# A fitted model's guesses for possibly hypothetical materials

ML-r2SCAN+rVV10 gives Cu2ZnGeSe4 (001) (I-42m)/Zn3Mo2O9 (001) (P21/m) (remark: this method failed a lab check) an ideal work of separation (W_sep) of 0.6 J m-2.
ML-r2SCAN+rVV10 gives Ra2SiO4 in P21/m, no. 11 (remark: without LO-TO splitting) a highest-frequency Γ mode without LO–TO splitting of 911 cm⁻¹.
ML-r2SCAN+rVV10 gives the (100) surface of Sr2CaSi2Sb5 in Cmmm, no. 65 a vacuum work function of 3.9 eV.
ML-r2SCAN predicts that Ba3Zr2O7 in Cmcm, no. 63 has a hole effective mass mp* of 4 m_0.
ML-PBEsol gives MoSi3B8 in P63/mmc, no. 194 an electron-phonon resistivity at 300 K of 11 μΩ cm.
ML-r2SCAN predicts that the (110) surface of Ag2MnSnSe4 in I-42m, no. 121 (from the bulk band edges) has an ionisation energy of 5.8 eV.
ML-r2SCAN+rVV10 predicts that Cd3BaTe4 in P-43m (at 300 K) has a lattice thermal conductivity without isotope scattering of 0.9 W m⁻¹ K⁻¹.
ML-r2SCAN gives KLi2Cu3As2 in R-3m, no. 166 a formation energy from the elements of -0.4 eV/atom.
ML-r2SCAN+rVV10 gives a-Sb0.66C0.14O0.07H0.13 (density 2.242 g/cm³) (remark: a learned potential made the glass) a per-atom formation energy of 0.1 eV/atom.
ML-r2SCAN gives SrNi2Sb4 in I4/mmm a G of 22 GPa.
ML-HSE06+SOC predicts that the InAs/In0.8125Ga0.1875As0.5P0.5 heterojunction, strained to InP (001) (remark: this method failed a lab check) has a conduction band offset ΔEc (positive if lower in InAs) of 0.3 eV.
ML-r2SCAN+rVV10 with HSE06 band edges gives P21/m ZrSe3(001) on P63mc PbI2(0001) [4H polytype] a valence band offset ΔEv (positive if lower in PbI2) of 0.7 eV.
ML-r2SCAN gives Ni2Sn2SeS in F-43m a G of 29 GPa.
ML-r2SCAN+rVV10 with HSE06 band edges predicts that Pd (001)/wurtzite-structured AlN (11−20) has an electron injection barrier of 3.5 eV.
ML-r2SCAN+rVV10 with HSE06 band edges predicts that CdP2 (100) (Pna21)/AlNbO4 (20-1) (C2/m) has a valence band offset ΔEv (positive if lower in AlNbO4) of 2.4 eV.
ML-HSE06+SOC gives the In0.25Ga0.75As/In0.25Al0.75P heterojunction, strained to InP (001) (remark: this method failed a lab check) a valence band offset ΔEv (positive if lower in In0.25Al0.75P) of 0.6 eV.